Machine-learning estimates (not simulated directly):

When the junction between ZnS0.0625Se0.9375 and Al0.5Ga0.5As, pseudomorphic on GaAs0.5P0.5(001) is calculated with ML-HSE06 + SOC (remark: this method failed a lab check), the CBM of Al0.5Ga0.5As relative to ZnS0.0625Se0.9375 is 0.20 eV.
We ran ML-HSE06 hybrid DFT on Ba3Sr2Zr4Ge6O20 (P-4m2) and found that its estimated band gap is 2.64 eV.
When a V_{Zn}^{0} center in Se1 Te3 Zn4 (P-43m, cubic) (Zn-rich limit) is calculated with ML-r²SCAN+rVV10, the formation energy E_f is 2.65 eV.
We ran ML-HSE06 hybrid DFT on interstitial H in ZnRh2Se4 (Fd-3m) (remark: further charges may be stable) and found that its (0/−1) charge transition level above the VBM is 1.08 eV.